Calculated results with some random noise added

crystal  case  method  remark  result
monoclinic ZrO2  fluorine atom at an interstitial site beside a lanthanum atom occupying a zirconium site  approximate HSE06  the host may rearrange around La_Zr–F_i(0); the host may rearrange around F_i(0); F_i can rearrange into a lower defect  binding energy of the neutral pair 2.33 eV
3C-SiC  C vacancy beside O on the C site  approximate HSE06  -  E(+1/0) − E_VBM 2.22 eV
α-quartz SiO2  boron replacing a silicon atom  approximate HSE06  -  0/-1 ionization level above the VBM 1.49 eV